# Neural-network predictions for known or invented materials

[ML-r2SCAN meta-GGA] K2AlCd2InTe6 (No. 4): mean longitudinal optical phonon energy = 16.4 meV
[ML-r2SCAN meta-GGA] KCaAl2F9 (C2221): mean longitudinal optical phonon energy = 47.1 meV
[ML-r2SCAN meta-GGA] Sn(IO3)4 (No. 2): mean longitudinal optical phonon energy = 48.4 meV
[ML-r2SCAN meta-GGA] K3CaCo3AlF14 (No. 166): mean longitudinal optical phonon energy = 43.2 meV
[ML-r2SCAN meta-GGA] LaSc2SiAsO9 (No. 12): mean longitudinal optical phonon energy = 64.6 meV
[ML-r2SCAN meta-GGA] AgLiZrS3 (Cmcm): mean longitudinal optical phonon energy = 33.2 meV
[ML-r2SCAN meta-GGA] BaTb2Si2O7F2 (No. 2): mean longitudinal optical phonon energy = 54.3 meV
[ML-r2SCAN+rVV10 and r2SCAN] RaMg2P2 (P-3m1): mean longitudinal optical phonon energy = 33.5 meV
[ML-r2SCAN meta-GGA] Mg2V2O7 (No. 12): mean longitudinal optical phonon energy = 67.9 meV
[ML-r2SCAN meta-GGA] AgErS2 (No. 146): mean longitudinal optical phonon energy = 30.9 meV
[ML-r2SCAN meta-GGA] Ca3BeAl4O10 (No. 29): mean longitudinal optical phonon energy = 65.4 meV
[ML-r2SCAN+rVV10 and r2SCAN] In2AlP3 (Cc): mean longitudinal optical phonon energy = 43.6 meV
[ML-r2SCAN meta-GGA] Nb2O5 (No. 12): mean longitudinal optical phonon energy = 85.8 meV
[ML-r2SCAN meta-GGA] AgZn(SnO3)(OH) (Pc): mean longitudinal optical phonon energy = 53.9 meV
[ML-r2SCAN meta-GGA] Ca2V2O7 (No. 12): mean longitudinal optical phonon energy = 65.6 meV
[ML-r2SCAN meta-GGA] RaP8 (No. 2): mean longitudinal optical phonon energy = 12.4 meV
[ML-r2SCAN meta-GGA] BaSr2Y6O12 (No. 174): mean longitudinal optical phonon energy = 61.0 meV
[ML-r2SCAN+rVV10 and r2SCAN] Ra2MgSbN (No. 11): mean longitudinal optical phonon energy = 27.3 meV
[ML-r2SCAN meta-GGA] LaY3O6 (No. 11): mean longitudinal optical phonon energy = 67.5 meV
[ML-r2SCAN meta-GGA] NiHf(PO4)2 (No. 12): mean longitudinal optical phonon energy = 67.1 meV
[ML-r2SCAN meta-GGA] SrLi2GeSe4 (No. 40): mean longitudinal optical phonon energy = 26.1 meV
[ML-r2SCAN+rVV10 and r2SCAN] Ba2ZrTl2S7 (No. 11): mean longitudinal optical phonon energy = 25.7 meV
[ML-r2SCAN meta-GGA] Na8TiFeP8 (Fd-3m): mean longitudinal optical phonon energy = 28.9 meV
[ML-r2SCAN meta-GGA] Li2Ti(IO3)6 (No. 12): mean longitudinal optical phonon energy = 56.2 meV
[ML-r2SCAN meta-GGA] BaLa2Si2O7Cl2 (No. 2): mean longitudinal optical phonon energy = 44.1 meV
[ML-r2SCAN meta-GGA] skutterudite IrSb3: mean longitudinal optical phonon energy = 21.1 meV
[ML-r2SCAN meta-GGA] Ba4Cu3SO10 (P42/m): mean longitudinal optical phonon energy = 43.3 meV
[ML-r2SCAN meta-GGA] Sr3Al2P4 (No. 15): mean longitudinal optical phonon energy = 31.9 meV
[ML-r2SCAN+rVV10 and r2SCAN] Sr2ZnAs2 (No. 72): mean longitudinal optical phonon energy = 23.9 meV
[ML-r2SCAN meta-GGA] Li2GeF6 (No. 43): mean longitudinal optical phonon energy = 62.5 meV
[ML-r2SCAN+rVV10 and r2SCAN] UO(P2O7) (No. 12): mean longitudinal optical phonon energy = 75.1 meV
[ML-r2SCAN+rVV10 and r2SCAN] Cu3AgP8 (P3m1): mean longitudinal optical phonon energy = 18.9 meV